# Values estimated by a neural network for possibly hypothetical materials (not simulated directly)

## CuZn(110) on BaSO4(001) (baryte structure)
ML-r²SCAN+rVV10 with HSE06 band edges results
electron barrier: 4.19 eV

## Os (0001) on top of rutile-structured SnO2 (100)
ML-r²SCAN+rVV10 with HSE06 band edges results
electron barrier: 0.17 eV

## Mo (110) on top of Ti-terminated orthorhombic perovskite-structured CaTiO3 (010)
ML-r²SCAN+rVV10 with HSE06 band edges results
electron barrier: 0.30 eV

## Cu (001) on top of Zr-terminated orthorhombic perovskite-structured SrZrO3 (101)
ML-r²SCAN+rVV10 with HSE06 band edges results
electron barrier: 1.90 eV